These calculated values have been blurred a little, so none is exact

approximate HSE06 run on monoclinic ZrO2, Sr at a site normally held by Zr and substitutional Nb on the Zr site side by side (remark: the host may rearrange around Nb_Zr–Sr_Zr(+2); a lower state of Nb_Zr–Sr_Zr(+2) may be missing; the host may rearrange around Nb_Zr–Sr_Zr(+1)) finished: transition level above valence band (+2/+1) = 1.02 eV